crystal, space group, case, method, remark, result
HfTa2Zn3, "C2/m, No. 12", -, ML-GW (G0W0@HSE06), -, estimated band gap E_g 0.1 eV
ZrTe(10-10) on top of Ba2SnO4(001), -, -, ML-r²SCAN+rVV10, this method failed a lab check, interfacial work of separation 0.3 J/m2
LiPtZn3, "P2_13, No. 198", -, ML-r²SCAN, -, estimated band gap E_g 0.0 eV
B2HfO5, "P3_121, No. 152", -, ML-r²SCAN, -, electronic contribution to the dielectric constant 3.3
(HfO2)0.623(Al2O3)0.198(ZrO2)0.18 glass, -, -, ML-r²SCAN, a learned potential made the glass, static dielectric constant 17
Ca2InS4, "P-1, No. 2", "S_{i} defect, optimal growth conditions for forming the defect", ML-r²SCAN+rVV10 with HSE06 band edges, further charges may be stable, formation energy (E_F = E_g/2) 0.8 eV
B3CTi3, "Cm, No. 8", -, ML-HSE, -, elastic shear modulus 215 GPa
Co(0001) on Mg-terminated KMgF3(001), -, -, ML-r²SCAN+rVV10 with HSE06 band edges, -, electron injection barrier 4.8 eV
interface of GaSb with In0.625Al0.375P0.375Sb0.625 grown on GaSb(110), -, -, ML-HSE06 + SOC, this method failed a lab check, conduction band offset E_c(second layer) − E_c(first layer) 0.0 eV
TaGe2 on 6H-SiC(000-1), -, -, ML-r²SCAN with HSE06 band edges, this method failed a lab check, electron injection barrier 1.6 eV
Ca3Hf2O7, "I4/mmm, No. 139", O_{i} defect, ML-HSE, further charges may be stable, (+1/0) thermodynamic transition level above the valence band edge 0.5 eV
RbCu3Se2, P-3m1, -, ML-r²SCAN+rVV10, -, hole effective mass 0.7 m0